Estimates, from a fitted model

For each compound: ML-estimated thermal conductivity [W m⁻¹ K⁻¹]; ML-estimated compression modulus [gigapascals]; ML-estimated formation enthalpy [eV/atom]
As2 Li3 Yb1 3.23, 49.7, -1.0
Gd26 P9 Ru8 2.05, 72, -0.9
Bi7 Co2 Tb1 5.8, 65, -0.16
CsTm0.92Ce0.08SiS4 0.89, 26.2, -1.7
GeBiFe 6.1, 81, 0.04
B3 Gd1 O10 Sr4 1.53, 91, -3.3
H2 Na3 O26 Sr1 Ta9 1.74, 146, -2.9
Y2Ti0.88Si1.12O7 2.42, 154, -3.6